Estimates, from a fitted model

# ML-estimated c-axis lattice constant [Å]
PdPtCl6 (R-3, rhombohedral) is 15.71
PrNi2P2 (I4/mmm) is 9.56
TePd3 (P63/mmc, hexagonal) is 5.87
YbCo9Ge4 (I4/mcm) is 7.79
CaAlGeH (P3m1) is 4.702
Ge6Mg6Tm (P6/mmm, hexagonal) is 7.75
Au2Cu2Ni(SeTe)2 (I4/mmm, tetragonal) is 15.57
V2GdO4 (I41/a, tetragonal) is 8.44